ML-r2SCAN+rVV10 with HSE06 band edges predicts that P42/mnm SnO2(100) on C2/m BaBiO3(111) has a hole barrier from SnO2 into BaBiO3 of -2.12 eV.
ML-r2SCAN+rVV10 with HSE06 band edges gives CaZn2P2(0001) (P-3m1) on YSF(0001) (P63/mmc) a hole barrier from CaZn2P2 into YSF of 2.16 eV.
ML-r2SCAN+rVV10 with HSE06 band edges predicts that R-3m Cs2O(0001) on Fm-3m Ba2MgWO6(100) has a hole barrier from Cs2O into Ba2MgWO6 of 3.40 eV.
ML-r2SCAN+rVV10 with HSE06 band edges gives NaBr(100) (Fm-3m) on BaSnF6(11-20) (R-3) a hole barrier from NaBr into BaSnF6 of 4.14 eV.
ML-r2SCAN+rVV10 with HSE06 band edges predicts that P4/nmm LaCuOS(001) on I4/mmm Rb2CaH4(001) has a hole barrier from LaCuOS into Rb2CaH4 of 1.83 eV.
ML-r2SCAN+rVV10 with HSE06 band edges gives P4/nmm ThOTe(001) on Pnma GeSe(100) a hole barrier from ThOTe into GeSe of -0.51 eV.
ML-r2SCAN+rVV10 with HSE06 band edges gives F-43m GaSb(100) on P21/c TaON(11-1) a hole barrier from GaSb into TaON of 3.01 eV.
ML-r2SCAN+rVV10 with HSE06 band edges predicts that IrP3(110) (Im-3) on SrV2O6(001) (Pnma) has a hole barrier from IrP3 into SrV2O6 of 4.00 eV.
ML-r2SCAN+rVV10 with HSE06 band edges gives P-4m2 InGaP2(112) [zincblende (110)] on I-42d CuInSe2(110) a hole barrier from InGaP2 into CuInSe2 of -0.10 eV.
ML-r2SCAN+rVV10 with HSE06 band edges gives Fm-3m Xe(100) on Fd-3m MgAl2O4(100) a hole barrier from Xe into MgAl2O4 of 0.57 eV.
ML-r2SCAN+rVV10 with HSE06 band edges gives LiI(100) (Fm-3m) on GaAs(110) (F-43m) a hole barrier from LiI into GaAs of -1.48 eV.
ML-r2SCAN+rVV10 with HSE06 band edges predicts that BaMgF4(010) (Cmc21) on Ba2ZnN2(101) (I4/mmm) has a hole barrier from BaMgF4 into Ba2ZnN2 of -6.88 eV.
ML-r2SCAN+rVV10 with HSE06 band edges gives I-42m Cu2CdGeSe4(103) on Pnma CaSc2O4(001) a hole barrier from Cu2CdGeSe4 into CaSc2O4 of 2.20 eV.
ML-r2SCAN+rVV10 with HSE06 band edges predicts that P42/mnm TiO2(110) on Fm-3m SrO(100) has a hole barrier from TiO2 into SrO of -2.06 eV.
ML-r2SCAN+rVV10 with HSE06 band edges gives AgIn5Se8(001) (P-42m) on TiO2(101) (P42/mnm) a hole barrier from AgIn5Se8 into TiO2 of 1.62 eV.
ML-r2SCAN+rVV10 with HSE06 band edges gives ZrO2(110) (Fm-3m) on Ag5SbS4(110) (Cmc21), lattice match 2 a hole barrier from ZrO2 into Ag5SbS4 of -1.93 eV.